Surrogate-model predictions for materials that may not exist

Crystal & Method & Interface energy [J/m²] \\
\hline
Nb3Sn on top of Ge (111) & ML-DFT-r2SCAN & 0.4 \\
Zr5Si3 on top of 4H-SiC (000-1) & ML-DFT-r2SCAN & 1.8 \\
Hf5Si3 on top of CdZnTe2 (110) & ML-DFT-r2SCAN & 0.8 \\
MoSi2 on top of AlGaSb2 (001) & ML-DFT-r2SCAN & 1.9 \\
PdBi2 on top of Si (111) & ML-DFT-r2SCAN & 0.4 \\
Ti3Sb on top of InGaP2 (001) & ML-DFT-r2SCAN & -0.6 \\
TaV2 on top of InAlP2 (001) & ML-DFT-r2SCAN & -0.2 \\
LaIr2 on top of GaP (100) & ML-DFT-r2SCAN & 0.1 \\
PtCoO2 on top of InP (100) & ML-DFT-r2SCAN & -1.9 \\
Sc3CoC4 on top of GaP (100) & ML-DFT-r2SCAN & -0.3 \\
AuPb2 on 6H-SiC(000-1) & ML-DFT-r2SCAN & 1.7 \\
RuO2 on GaSb(001) & ML-DFT-r2SCAN & -2.1 \\
RhSi on top of AlGaSb2 (001) & ML-DFT-r2SCAN & 0.8 \\
ErPt2 on top of Ga2AsP (110) & ML-DFT-r2SCAN & 0.5 \\
NiSi on top of β-Ga2O3 (-201) & ML-DFT-r2SCAN & -0.2 \\
Yb on top of Ge (111) & ML-DFT-r2SCAN & -1.7 \\